Estimated by a model fitted to DFT

An Y–Hf defect pair (Y$_{Hf}$–Hf$_{i}$) in o-hafnium oxide (#29) was studied in surrogate HSE06, where its binding energy ((Y$_{Hf}$-Hf$_{i}$)′′′′ from Y$_{Hf}$′ + Hf$_{i}$′′′, positive means attraction) equals -0.07 eV.
Within estimated HSE06, C on O's site next to Sc on Si's site in α-quartz SiO2 (P3221) is found to have a binding energy ((C$_{O}$-Sc$_{Si}$)$^{•••}$ from C$_{O}^{••}$ + Sc$_{Si}^{•}$, positive means attraction) of 5.68 eV.